Surrogate-model predictions

Task: estimate the ML-predicted HSE06 result for fluorine replacing an oxygen atom paired with a C_i interstitial in baddeleyite-type HfO2 (remark: shallow levels aren't counted).
Answer: +5/+3 level, VBM-referenced 2.54 eV